Estimated by a model fitted to DFT

Task: estimate the ML-r²SCAN+rVV10 result for Ti-terminated 211 MAX-type Ti₂AlN(0001) with an Ag(001) overlayer (remark: this method has passed no lab check, and failed one on pairs that react).
Answer: reversible work per unit area to separate the interface into two free surfaces 3.3 J m⁻²

Q: What does ML-r²SCAN+rVV10 give for the Im-3m Na(100)/P-3m1 PdTe₂(0001) interface?
A: The work per unit area to separate the interface into two free surfaces is 1.17 J m⁻².

Task: estimate the ML-r²SCAN+rVV10 result for Pm-3m VIr3(110) on P42/mnm MoO2(101).
Answer: work per unit area to separate the interface into two free surfaces 3.39 J m⁻²

Q: What does ML-r²SCAN+rVV10 give for the P6₃/mmc AlTi₄N₃(0001)/P-42₁c Pd₄S(110) interface?
A: The work per unit area to separate the interface into two free surfaces is 4.99 J m⁻².